Machine-learning estimates, not calculations

baddeleyite (ZrO2), substitutional sulfur on the oxygen sublattice beside aluminum replacing a zirconium atom
functional: surrogate HSE06
charge-neutral pair binding energy: 2.12 eV

monoclinic HfO2 [P21/c], S on O's site next to interstitial Co
functional: estimated HSE06
pair binding energy (S_O(0) + Co_i(+1) → S_O–Co_i(+1)): 0.4 eV

quartz (SiO2) [P3221], C on O's site next to K on Si's site
functional: ML-HSE06
remark: shallow levels aren't counted
E(-2/-3) − E_VBM: 6.09 eV

silicon, N_i defect directly beside the Cu interstitial
functional: ML-estimated HSE06
remark: shallow levels aren't counted
transition level above valence band (+2/+1): 0.01 eV

4H-SiC [P63mc], Ba-on-Si substitution and substitutional As on the C site on neighbouring sites
functional: surrogate HSE06
binding energy (positive if they attract) (As_C(+1) + Ba_Si(-2) → As_C–Ba_Si(-1)): 1.05 eV

GaN, vanadium interstitial neighboring a Si-on-Ga substitution
functional: ML-HSE06
pairing energy (positive means attraction) for E_F at the CBM: 0.29 eV

α-Al2O3, nearest-neighbor pair of a Mn interstitial and substitutional La on the Al sublattice
functional: ML-predicted HSE06
neutral binding energy: 0.3 eV

monoclinic Ga2O3, 1NN complex of Ga at a site normally held by O with a single Ti atom replacing Ga
functional: ML-predicted HSE06
binding energy with pair and constituents neutral: 1.17 eV

zinc-blende GaAs, substitutional Zn on the Ga sublattice beside Mn at a Ga site
functional: ML-estimated HSE06
binding energy (positive if they attract) (Mn_Ga(+1) + Zn_Ga(-1) → Mn_Ga–Zn_Ga(0)): 0.31 eV

wurtzite AlN, complex of a manganese atom occupying an aluminum site and silicon at a nitrogen site
functional: ML-predicted HSE06
binding energy (positive if they attract) (Mn_Al(-1) + Si_N(-1) → Mn_Al–Si_N(-2)): -0.26 eV

ZnO [P63mc], N migration by the interstitial mechanism, wurtzite, charge 0
functional: estimated r2SCAN
activation energy for migration: 1.29 eV